Output of a DFT surrogate for possibly hypothetical materials

[ML-HSE06+SOC] AlAs0.75Sb0.25/In0.1875Ga0.8125As on GaAs(110) (remark: this method failed a lab check): valence band offset of AlAs0.75Sb0.25 with respect to In0.1875Ga0.8125As = -0.16 eV
[ML-DFT-r2SCAN] Nb2ZnRh2WS4O8 (space group P2/c) (remark: without LO-TO splitting): highest phonon wavenumber at q = 0 (without LO–TO splitting) = 830 cm-1
[ML-DFT-r2SCAN] Y2TiN2 (space group Pbcm): E_form = -1.55 eV atom⁻¹
[ML-r2SCAN+rVV10] Y3InSe6 (space group Cmc21): average electron effective mass = 0.75 m_0